SrHfO3/BaSnO3 on PbSnO3(001); an ML model of a dielectric-dependent hybrid+SOC (remark: this method failed a lab check); valence band offset (first layer relative to the second layer): 0.09 eV
β-Al0.75In0.25GaO3/β-AlGaO3 on β-Al0.25Ga1.75O3(−201); an ML model of a dielectric-dependent hybrid+SOC (remark: this method failed a lab check); valence band offset (first layer relative to the second layer): 0.26 eV
SrZrO<sub>3</sub>/KTaO<sub>3</sub> interface grown on Ba<sub>0.5</sub>Pb<sub>0.5</sub>SnO<sub>3</sub>(001); an ML model of a dielectric-dependent hybrid+SOC (remark: this method failed a lab check); valence band offset (first layer relative to the second layer): -0.53 eV
YGa0.5In0.5O3/PbSnO3 on BaHf0.25Ti0.75O3(001); an ML model of a dielectric-dependent hybrid+SOC (remark: this method failed a lab check); valence band offset (first layer relative to the second layer): -0.61 eV
β-AlGaO<sub>3</sub>/β-Ga<sub>2</sub>O<sub>3</sub> interface grown on β-Al<sub>1.25</sub>In<sub>0.25</sub>Ga<sub>0.5</sub>O<sub>3</sub>(010); an ML model of a dielectric-dependent hybrid+SOC (remark: this method failed a lab check); valence band offset (first layer relative to the second layer): -0.01 eV
PbHfO<sub>3</sub>/CaHf<sub>x</sub>Ti<sub>1−x</sub>O<sub>3</sub> (x = 0.5) interface grown on LaScO<sub>3</sub>(001); an ML model of a dielectric-dependent hybrid+SOC (remark: this method failed a lab check); valence band offset (first layer relative to the second layer): 0.98 eV
SrSn<sub>x</sub>Ti<sub>1−x</sub>O<sub>3</sub> (x = 0.5)/PbTiO<sub>3</sub> interface grown on KTaO<sub>3</sub>(001); an ML model of a dielectric-dependent hybrid+SOC (remark: this method failed a lab check); valence band offset (first layer relative to the second layer): -1.45 eV
La0.5Bi0.5ScO3/SrHf0.5Ti0.5O3 on LaAl0.5Ga0.5O3(001); an ML model of a dielectric-dependent hybrid+SOC (remark: this method failed a lab check); valence band offset (first layer relative to the second layer): 1.25 eV
β-AlIn<sub>x</sub>Ga<sub>1−x</sub>O<sub>3</sub> (x = 0.25)/β-(Al<sub>x</sub>Ga<sub>1−x</sub>)<sub>2</sub>O<sub>3</sub> (x = 0.75) interface grown on β-Al<sub>1.25</sub>Ga<sub>0.75</sub>O<sub>3</sub>(−201); an ML model of a dielectric-dependent hybrid+SOC (remark: this method failed a lab check); valence band offset (first layer relative to the second layer): 0.44 eV
BaZr<sub>x</sub>Ti<sub>1−x</sub>O<sub>3</sub> (x = 0.25)/BaSnO<sub>3</sub> interface grown on SrTiO<sub>3</sub>(001); an ML model of a dielectric-dependent hybrid+SOC (remark: this method failed a lab check); valence band offset (first layer relative to the second layer): 0.64 eV
SrHfO<sub>3</sub>/K<sub>0.5</sub>Na<sub>0.5</sub>Ta<sub>0.25</sub>Nb<sub>0.75</sub>O<sub>3</sub> interface grown on YInO<sub>3</sub>(001); an ML model of a dielectric-dependent hybrid+SOC (remark: this method failed a lab check); valence band offset (first layer relative to the second layer): -0.53 eV
K<sub>x</sub>Ag<sub>1−x</sub>NbO<sub>3</sub> (x = 0.5)/LaScO<sub>3</sub> interface grown on NaSbO<sub>3</sub>(001); an ML model of a dielectric-dependent hybrid+SOC (remark: this method failed a lab check); valence band offset (first layer relative to the second layer): 0.44 eV
BaSn0.5Ge0.5O3/K0.5Ag0.5Ta0.25Nb0.75O3 on Sr0.5Ca0.5HfO3(001); an ML model of a dielectric-dependent hybrid+SOC (remark: this method failed a lab check); valence band offset (first layer relative to the second layer): -0.34 eV
β-Ga<sub>2</sub>O<sub>3</sub>/β-(Al<sub>x</sub>In<sub>1−x</sub>)<sub>2</sub>O<sub>3</sub> (x = 0.75) interface grown on β-AlGaO<sub>3</sub>(010); an ML model of a dielectric-dependent hybrid+SOC (remark: this method failed a lab check); valence band offset (first layer relative to the second layer): 0.21 eV
β-(Al<sub>x</sub>In<sub>1−x</sub>)<sub>2</sub>O<sub>3</sub> (x = 0.75)/β-Al<sub>0.5</sub>In<sub>0.25</sub>Ga<sub>1.25</sub>O<sub>3</sub> interface grown on β-Ga<sub>2</sub>O<sub>3</sub>(010); an ML model of a dielectric-dependent hybrid+SOC (remark: this method failed a lab check); valence band offset (first layer relative to the second layer): -0.33 eV
K<sub>0.5</sub>Ag<sub>0.5</sub>Ta<sub>0.75</sub>Nb<sub>0.25</sub>O<sub>3</sub>/Sr<sub>0.5</sub>Ca<sub>0.5</sub>Sn<sub>0.25</sub>Ti<sub>0.75</sub>O<sub>3</sub> interface grown on KTaO<sub>3</sub>(001); an ML model of a dielectric-dependent hybrid+SOC (remark: this method failed a lab check); valence band offset (first layer relative to the second layer): 0.27 eV
β-Al0.5Ga1.5O3/β-AlIn0.5Ga0.5O3 on β-Ga2O3(−201); an ML model of a dielectric-dependent hybrid+SOC (remark: this method failed a lab check); valence band offset (first layer relative to the second layer): -0.26 eV
LaLuO<sub>3</sub>/YInO<sub>3</sub> interface grown on BaSnO<sub>3</sub>(001); an ML model of a dielectric-dependent hybrid+SOC (remark: this method failed a lab check); valence band offset (first layer relative to the second layer): 0.22 eV
BaSnO3/Ba0.5Pb0.5Zr0.5Ge0.5O3 on SrHf0.75Ti0.25O3(001); an ML model of a dielectric-dependent hybrid+SOC (remark: this method failed a lab check); valence band offset (first layer relative to the second layer): -1.12 eV
Ca0.5Pb0.5TiO3/BaSnO3 on CaHfO3(001); an ML model of a dielectric-dependent hybrid+SOC (remark: this method failed a lab check); valence band offset (first layer relative to the second layer): 1.88 eV
BiInO<sub>3</sub>/Na<sub>x</sub>Ag<sub>1−x</sub>NbO<sub>3</sub> (x = 0.5) interface grown on PbSn<sub>0.75</sub>Ti<sub>0.25</sub>O<sub>3</sub>(001); an ML model of a dielectric-dependent hybrid+SOC (remark: this method failed a lab check); valence band offset (first layer relative to the second layer): 0.12 eV
BaTiO<sub>3</sub>/Ba<sub>x</sub>Sr<sub>1−x</sub>TiO<sub>3</sub> (x = 0.5) interface grown on LSAT(001); an ML model of a dielectric-dependent hybrid+SOC (remark: this method failed a lab check); valence band offset (first layer relative to the second layer): 0.07 eV
SrHfO<sub>3</sub>/PbHfO<sub>3</sub> interface grown on La<sub>0.5</sub>Y<sub>0.5</sub>LuO<sub>3</sub>(001); an ML model of a dielectric-dependent hybrid+SOC (remark: this method failed a lab check); valence band offset (first layer relative to the second layer): -1.16 eV
LaGaO3/Sr0.5Pb0.5Zr0.25Sn0.75O3 on BiLuO3(001); an ML model of a dielectric-dependent hybrid+SOC (remark: this method failed a lab check); valence band offset (first layer relative to the second layer): -0.33 eV
PbSn<sub>x</sub>Ti<sub>1−x</sub>O<sub>3</sub> (x = 0.5)/YSc<sub>x</sub>Lu<sub>1−x</sub>O<sub>3</sub> (x = 0.5) interface grown on NdScO<sub>3</sub>(001); an ML model of a dielectric-dependent hybrid+SOC (remark: this method failed a lab check); valence band offset (first layer relative to the second layer): 0.47 eV
SrHf<sub>x</sub>Ti<sub>1−x</sub>O<sub>3</sub> (x = 0.75)/Ba<sub>x</sub>Pb<sub>1−x</sub>ZrO<sub>3</sub> (x = 0.5) interface grown on Ba<sub>0.5</sub>Pb<sub>0.5</sub>ZrO<sub>3</sub>(001); an ML model of a dielectric-dependent hybrid+SOC (remark: this method failed a lab check); valence band offset (first layer relative to the second layer): -0.59 eV
β-AlGaO<sub>3</sub>/β-Al<sub>1.5</sub>In<sub>0.25</sub>Ga<sub>0.25</sub>O<sub>3</sub> interface grown on β-Ga<sub>2</sub>O<sub>3</sub>(010); an ML model of a dielectric-dependent hybrid+SOC (remark: this method failed a lab check); valence band offset (first layer relative to the second layer): 0.19 eV
PbHf<sub>x</sub>Ge<sub>1−x</sub>O<sub>3</sub> (x = 0.5)/LaSc<sub>x</sub>Lu<sub>1−x</sub>O<sub>3</sub> (x = 0.75) interface grown on SrTiO<sub>3</sub>(001); an ML model of a dielectric-dependent hybrid+SOC (remark: this method failed a lab check); valence band offset (first layer relative to the second layer): 0.33 eV
β-Al<sub>0.5</sub>In<sub>0.25</sub>Ga<sub>1.25</sub>O<sub>3</sub>/β-(Al<sub>x</sub>Ga<sub>1−x</sub>)<sub>2</sub>O<sub>3</sub> (x = 0.625) interface grown on β-Ga<sub>2</sub>O<sub>3</sub>(001); an ML model of a dielectric-dependent hybrid+SOC (remark: this method failed a lab check); valence band offset (first layer relative to the second layer): 0.25 eV
β-(Al<sub>x</sub>Ga<sub>1−x</sub>)<sub>2</sub>O<sub>3</sub> (x = 0.625)/β-Ga<sub>2</sub>O<sub>3</sub> interface grown on β-Ga<sub>2</sub>O<sub>3</sub>(001); an ML model of a dielectric-dependent hybrid+SOC (remark: this method failed a lab check); valence band offset (first layer relative to the second layer): -0.18 eV
Ba<sub>x</sub>Pb<sub>1−x</sub>SnO<sub>3</sub> (x = 0.5)/BaZr<sub>x</sub>Ti<sub>1−x</sub>O<sub>3</sub> (x = 0.75) interface grown on PbSnO<sub>3</sub>(001); an ML model of a dielectric-dependent hybrid+SOC (remark: this method failed a lab check); valence band offset (first layer relative to the second layer): 0.21 eV
Sr<sub>x</sub>Pb<sub>1−x</sub>HfO<sub>3</sub> (x = 0.5)/LaSc<sub>x</sub>Y<sub>1−x</sub>O<sub>3</sub> (x = 0.75) interface grown on PbHf<sub>0.25</sub>Sn<sub>0.75</sub>O<sub>3</sub>(001); an ML model of a dielectric-dependent hybrid+SOC (remark: this method failed a lab check); valence band offset (first layer relative to the second layer): 0.72 eV